All values below are estimates from a machine-learned model of what the named method would give, not calculations or measurements. Some random noise has been added.

Surrogate HSE puts the binding energy (positive if they attract) (between neutral defects) for a vacancy–sodium defect pair (V_Zn–Na_i) in InGaZnO4 (P2/m, ordered alloy phase) at about 5.1 eV.
Within surrogate HSE, the binding energy (positive if they attract) (between neutral defects) for a pair made of chlorine on the oxygen site and an oxygen vacancy in ceria (CeO₂) comes to 0.4 eV.
Note on a single Ag interstitial where YPd3 meets Ge(100) (remark: an idealized interface): segregation energy (energy change on moving the dopant from inside the semiconductor to its most stable interface site) with surrogate r²SCAN is -1.5 eV.
The predicted relaxed interfacial work of separation for the Ca(001)/Ga2O3(100) (β-gallia type) junction incorporating O impurities at 9.1e14 cm⁻² (remark: not checked against measurements), using surrogate r²SCAN, is about 1.1 J/m².
[surrogate HSE] The total vacancy-dopant binding energy for a vacancy with one C and one Bi on neighbouring lattice sites in diamond cubic Si (Fd-3m) (remark: all defects neutral) is about 2.5 eV.
Method: surrogate r²SCAN; property: segregation energy per atom (most stable interface position minus a position inside the semiconductor); structure: an interface between Lu and SiGe(110) containing a single Hf interstitial (remark: an idealized interface); value: -2.4 eV.
